compound; theory; unrelaxed work of separation [J/m²]
Sb(01-12) contact to 1L-PdSe2; ML-r²SCAN+rVV10; 0.36
Ta2Se contact to 1L-h-BN; ML-r²SCAN+rVV10; 0.30